Approximate values from a learned model for real and hypothetical materials:

We ran ML-r2SCAN on the (0001) surface of Sc6VSi3P2 [P-3m1] and found that its work function φ is 3.27 eV. We ran ML-r2SCAN with HSE06 band edges on interstitial La in Ga3O3(PO4) [R3m] (in the growth that favours it most) (remark: further charges may be stable) and found that its defect formation enthalpy with the Fermi energy at midgap is 3.43 eV.